crystal	symmetry	theory	CO adsorption energy (RPBE) [eV]
Pd9Pt2Tm (113) surface	P4/mmm, #123	ML-RPBE	-1.85